LaPd₄Al intermetallic (space group No. 65) | ML-r²SCAN | shear modulus of elasticity 48.3 GPa
calcium zinc tin arsenide CaZnSnAs₂ (space group No. 36) | ML-HSE06 | estimated band gap 1.02 eV
SnBeAsN (space group No. 24) | ML-r²SCAN | ε(0) 14.1
Nb₃Ga/AlGaAs₂(001) metal-semiconductor junction | ML-r²SCAN | interfacial energy γ 0.60 J/m²
amorphous niobium-germanium-antimony-selenium (28 at.% Nb, 25 at.% Ge, 5 at.% Sb and 42 at.% Se) | ML-r2SCAN with HSE06's shift (remark: a learned potential made the glass; this method failed a lab check) | estimated Tauc optical gap 1.59 eV
AgMo on a-HfO₂ | ML-r²SCAN (remark: a learned potential made the glass; this method failed a lab check) | gate electrode EWF 3.86 eV
AlFeSi3TcGe (space group P4mm) | ML-r²SCAN | unscreened plasma frequency 1.80 eV
MgGe2O5 (space group P-1) | ML-r²SCAN (remark: without LO-TO splitting) | highest Γ-point phonon frequency 862 cm^-1